Approximate values: calculated results with some random noise added.

For the pair binding energy for Fermi energy at the conduction band edge (energy cost of separating the pair) for the Be_Ga-Zn_Ga complex in GaN, the approximate HSE06 hybrid DFT value is about -0.56 eV.
Note that the approximate r2SCAN+rVV10 with HSE06 band edges conduction band step from TeO2 to PtTeS for a PtTeS/TeO2 heterobilayer is -2.29 eV.
Evaluating the pair binding energy for neutral defects (energy cost of separating the pair) for N on O's site next to interstitial H in Cu2O (Pn-3m) with approximate HSE06 hybrid DFT gives about 1.86 eV.
At the approximate r2SCAN with HSE06 band edges level, the n-type barrier height for TaS2 on 4H-SiC(0001) (remark: this method failed its lab check) is about -0.42 eV.
Going by approximate r2SCAN meta-GGA, the partition energy in Al0.5Ga0.5As relative to GaAs for the Sn-on-Al or Sn-on-Ga substitutional defect at the interface of Al0.5Ga0.5As on (001) GaAs (sheet concentration of 1.56×10¹⁴ atoms/cm²) should be about -0.2 eV.
For the n-type barrier height for ZrSi2 deposited on c-BN(110) (remark: this method failed its lab check), the approximate r2SCAN with HSE06 band edges value is about 2.91 eV.
